## TiIn3Mg2S8 (R-3m)
ML-r2SCAN results
isotopically pure average lattice thermal conductivity at 300 K (r2SCAN, BTE): 5 W/(m K)

## Sn (Fd-3m), dilute Sr impurity
ML-r2SCAN results
dissolution energy from the elemental solute: 0.0 eV

## non-crystalline HfScOx (Hf:Sc = 66:34)
ML-r²SCAN+rVV10 results
remark: a learned potential made the glass
energy of formation: -3.8 eV/atom

## PtWNb14 (Cmmm)
ML-HSE06 results
estimated band gap E_g: 0.0 eV

## Hf3Au3Se4 (I-43d), interstitial Au
ML-HSE06 results
remark: further charges may be stable
(1+/0) CTL above the VBM: 1.1 eV

## MnSO4 (Pnma), V_{O}^×, O-rich conditions
ML-HSE06 results
formation energy E_f: 2.6 eV

## K2Mg2BiSb (P4mm)
ML-r²SCAN+rVV10 results
estimated band gap E_g: 1.3 eV

## amorphous Si55Sc45 oxynitride with 5% N
ML-r2SCAN results
remark: a learned potential made the glass
estimated E_gap (incl. tail states): 3.8 eV

## HfGeO4(001) covered by Co(0001)
ML-r²SCAN+rVV10 with HSE06 band edges results
electron Schottky barrier: 2.1 eV

## Al2Ra3O6 (I4/mmm)
ML-r2SCAN results
static dielectric constant ε_0: 17

## Cd2IBr3 (C2/m)
ML-HSE06+D3 results
estimated band gap E_g: 3.5 eV

## K2Li4Tm4O9 (C2/m), (20-1) surface
ML-r2SCAN results
surface energy γ: 0.8 J/m^2